# Approximate values from a learned model

* Ti4CrGa2Al9 [I4/mmm, tetragonal], (211) surface: ML-DFT (r2SCAN) specific surface energy 1.7 J m⁻²
* K2HgZnTe3Se [Cm], (110) surface: ML-r2SCAN+rVV10 specific surface energy 0.3 J m⁻²
* LiEuIrH6 [F-43m, cubic], (211) surface: ML-r2SCAN+rVV10 specific surface energy 0.7 J m⁻²
* GaTaO2 [Pmma, orthorhombic], (001) surface: ML-DFT (r2SCAN) specific surface energy 0.5 J m⁻²
* Cs2NaAu7 [Cmmm, orthorhombic], (110) surface: ML-DFT (r2SCAN) specific surface energy 0.4 J m⁻²
* BaAg2Se2 [I4/mmm, tetragonal], (110) surface: ML-r2SCAN+rVV10 specific surface energy 0.6 J m⁻²
* Y2BiScS6 [Ibca, orthorhombic], (111) surface: ML-DFT (r2SCAN) specific surface energy 0.5 J m⁻²
* CdIn2As2Se [P3m1, trigonal], (11-20) surface: ML-r2SCAN+rVV10 specific surface energy 0.6 J m⁻²